ML estimates for real and hypothetical materials

Within ML-DFT-HSE06, orthorhombic Li₄Ag₂AlLa₂BSe₁₀ (space group #17) is found to have an estimated band gap of 0.99 eV.
Within ML-DFT-HSE06, monoclinic NaLi₃Eu₄P₁₆O₄₈ (space group #4) is found to have an estimated band gap of 1.87 eV.
Er3PtGaS7 (space group Pmmn) was studied in ML-DFT-HSE06 (remark: 4f levels left out), where its estimated band gap equals 2.06 eV.
tetragonal Mg₃₀NiCrO₃₂ (space group #123) was studied in ML-DFT-HSE06, where its estimated band gap equals 2.60 eV.
CsDyCdSe3 (space group C2/m) was studied in ML-DFT-HSE06 (remark: 4f levels left out), where its estimated band gap equals 2.82 eV.
Within ML-DFT-HSE06, hexagonal AgNb₃S₆ (space group #193) is found to have an estimated band gap of 0.00 eV.
orthorhombic Rb₄Au₂BiSb (space group #38) was studied in ML-DFT-HSE06, where its estimated band gap equals 1.58 eV.
Within ML-DFT-HSE06, LaIn4S6 (space group Cmcm) is found to have an estimated band gap of 0.00 eV.
Within ML-DFT-HSE06, tetragonal Ti₅Zn₂Al (space group #123) is found to have an estimated band gap of 0.00 eV.
tetragonal BaSrHfS₄ (space group #107) was studied in ML-GW (G₀W₀@r2SCAN), where its estimated band gap equals 2.09 eV.
Within ML-DFT-HSE06, monoclinic C₆H₈N₆ (space group #15) is found to have an estimated band gap of 4.55 eV.
Within ML-DFT-HSE06, monoclinic NaLu₄O₂F₉ (space group #12) is found to have an estimated band gap of 7.21 eV.
ScV3O9 (space group P21/m) was studied in ML-DFT-HSE06, where its estimated band gap equals 3.83 eV.
tetragonal Mg₃Ge₄MoO₁₄ (space group #88) was studied in ML-DFT-HSE06, where its estimated band gap equals 3.77 eV.
Within ML-DFT-HSE06, orthorhombic SrPb₂S₃ (space group #71) is found to have an estimated band gap of 2.04 eV.
cubic Mg₃BeSe₄ (space group #215) was studied in ML-evGW0, where its estimated band gap equals 4.79 eV.
Within ML-DFT-HSE06, trigonal K₂Y₆SnI₆N₂O₅ (space group #149) is found to have an estimated band gap of 2.51 eV.
monoclinic Sc₂S₃ (scandium(III) sulfide) (space group #15) was studied in ML-DFT-HSE06, where its estimated band gap equals 1.97 eV.
tetragonal Ba₃Pt₄C₂ (space group #140) was studied in ML-DFT-HSE06, where its estimated band gap equals 0.00 eV.
orthorhombic CuTl₂O₄ (space group #74) was studied in ML-DFT-HSE06, where its estimated band gap equals 0.51 eV.
Within ML-PBE0, Mg17SrCa9O27 (space group P3m1) is found to have an estimated band gap of 6.20 eV.
Within ML-DFT-HSE06, triclinic C₁₆K₁₆BrSbO (space group #2) is found to have an estimated band gap of 2.44 eV.
Within ML-GW (G₀W₀@r2SCAN), rhombohedral Bi₃SbO₆ (space group #148) is found to have an estimated band gap of 2.84 eV.
Within ML-GW (G₀W₀@HSE06), cubic CsUSe₃ (space group #221) is found to have an estimated band gap of 1.22 eV.